Machine-learning estimates, not calculations

compound & system & functional & remark & result \\
\hline
m-hafnium(IV) oxide & Na_Hf-V_Hf & ML-HSE & shallow levels aren't counted & (3-/5-) defect level above the top of the valence band 2.52 eV \\
3C-carborundum & Cl_C-In_C & ML-estimated HSE & - & binding energy of the complex (positive if bound) for (Cl_C–In_C) (q = +2) formed from Cl_C (q = +3) + In_C (q = -1) 1.36 eV \\